Machine-learning estimates, not calculations

At the ML-estimated r²SCAN+rVV10 level, hexagonal Be(0001)/hexagonal Si₃N₄(10-10) (remark: this method failed a lab check: work of separation) shows a work of separation of 2.24 J/m². According to ML-estimated r²SCAN+rVV10, Pm-3n V3Ge(100) on Fm-3m CeO2(111) (remark: this method failed a lab check: work of separation) has a work of separation of 2.44 J/m². At the ML-estimated r²SCAN+rVV10 level, Y(0001)/rock salt-structured KCl(110) (remark: this method failed a lab check: a work of adhesion's change between two substrates) shows a work of separation of 0.7 J/m². At the ML-estimated r²SCAN+rVV10 level, Ibam SiS2(100) on Fdd2 PtF4(010) shows a work of separation of 0.48 J/m².